According to ML-r2SCAN, a crystalline W3ScN4/a-HfO2 stack (remark: a learned potential made the glass; this method failed a lab check) has an effective work function of 4.09 eV. According to ML-r2SCAN, CaMg2Ga2N4 (Cm) has an electron effective mass of 0.241 electron masses. At the ML-r2SCAN level, ScO(IO3) (Pnma) shows a predicted band gap of 3.89 eV. At the ML-r2SCAN level, amorphous (ZrO2)0.646(Y2O3)0.22(SiO2)0.134 (remark: a learned potential made the glass) shows a static dielectric constant of 19.7. At the ML-r2SCAN level, Cr at infinite dilution in Cu (copper) shows a heat of solution from its element of 0.62 eV. According to ML-r2SCAN, a film of MoN on diamond(111) has an interface energy of 0.36 J/m². At the ML model of the study of a defect (r2SCAN, against HSE06's band edges) level, interstitial H in ScZnPO (R-3m) (remark: further charges may be stable) shows a defect's formation energy in mid-gap, under the growth that favours it of 0.78 eV. At the ML-DD-RSH-CAM level, lithium on the magnesium site (Li_Mg) in wurtzite-derived Mg2PN3 (remark: further charges may be stable) shows a transition level above valence band (0/-1) of 1.09 eV. According to ML-r2SCAN, a crystalline CdTi/a-HfO2 stack (remark: a learned potential made the glass; this method failed a lab check) has an effective work function of 3.66 eV. According to ML-HSE06, the (10-14) face of KLuS2 (potassium lutetium sulfide) (R-3m) (from the bulk band edges) has an ionization energy of 5.35 eV. According to ML-r2SCAN, amorphous Si0.65Y0.23Al0.12O0.99N0.557 (remark: a learned potential made the glass) has a predicted gap with tail states of 3.57 eV. At the ML-r2SCAN+rVV10 level, Cmcm YGe(001) on I-43d Th3P4(100) (remark: this method failed a lab check) shows a work of separation of 1.57 J/m².